Estimates, from a fitted model

ML-estimated volume per atom [Å³/atom]:
Ag2MgSnS4 is 23.5
CdSnBr$_6$ is 31.0
Tb$_2$EuTl$_2$Cd is 27.8
SrCu3Pt4O12 is 10.72
La$_3$SbO$_6$ is 17.02
Co$_3$BC$_3$ is 8.23
Ta$_2$AlBH$_5$NO$_9$ is 9.99
K$_9$ZrTa$_3$Se$_{14}$ is 30.9
Fe2.3Ti0.7O4 is 10.67
La$_2$MnCuSe$_5$ is 23.3
N$_5$H$_9$ is 7.91
Pt$_2$As$_5$ is 18.48
Te4P2H10N2O is 16.31
Bi$_2$ClO$_5$ is 16.12
KRb2V2BiF16 is 16.41
K2CaV5Ag3S16 is 22.4